Estimates for ideal, clean interfaces

## Pd (001)/Si-ended W5Si3 (110) (W5Si3 type) interface
surrogate r2SCAN+rVV10 results
remark: this method has passed no lab check, and failed one on pairs that react
W_sep: 4.1 J m-2

## I41md NbAs(103) on Pm-3m Sr3BiN(100)
surrogate r2SCAN+rVV10 results
remark: this method failed a lab check: work of separation
W_sep: 1.3 J m-2

## P63/mmc C(0001) on R-3m Sr3P2O8(0001)
surrogate r2SCAN+rVV10 results
remark: this method failed a lab check: work of separation
W_sep: 0.36 J m-2

## Pm-3m CsPbCl3(100) on F-43m GaAs(100)
surrogate r2SCAN+rVV10 results
W_sep: 0.65 J m-2

## AlSb (110) grown on Na3As (0001)
surrogate r2SCAN+rVV10 results
W_sep: 0.39 J m-2

## YbIn (100) grown on ScS (100)
surrogate r2SCAN+rVV10 results
W_sep: 1.39 J m-2

## Zr (0001)/TaSi2 (0001) (C40 type) interface
surrogate r2SCAN+rVV10 results
remark: this method has passed no lab check, and failed one on pairs that react
W_sep: 4.39 J m-2

## HoTl (110) grown on ScB12 (110)
surrogate r2SCAN+rVV10 results
W_sep: 3.23 J m-2

## PtGe2 (010) grown on PdAs2 (100)
surrogate r2SCAN+rVV10 results
W_sep: 1.86 J m-2

## Hf2N2S (01-11) grown on Ge2As2Te5 (0001)
surrogate r2SCAN+rVV10 results
W_sep: 0.33 J m-2

## Pbam Y4C5(100) on Fm-3m Rh(111)
surrogate r2SCAN+rVV10 results
W_sep: 2.52 J m-2

## Pnma CoB(110) on I-42m Cu2CdSnS4(001)
surrogate r2SCAN+rVV10 results
remark: this method failed a lab check: work of separation
W_sep: 1.46 J m-2

## Cu3Au (111)/Mo2N (001) (anti-anatase type) interface
surrogate r2SCAN+rVV10 results
remark: this method has passed no lab check, and failed one on pairs that react
W_sep: 2.94 J m-2

## TiC (100) grown on LiH (100)
surrogate r2SCAN+rVV10 results
remark: this method failed a lab check: work of separation
W_sep: 0.84 J m-2

## NbC (100) grown on GaSb (100)
surrogate r2SCAN+rVV10 results
remark: this method failed a lab check: work of separation
W_sep: 1.13 J m-2

## Pm-3n Mo3Ge(100) on F-43m BeS(110)
surrogate r2SCAN+rVV10 results
remark: this method failed a lab check: work of separation
W_sep: 1.52 J m-2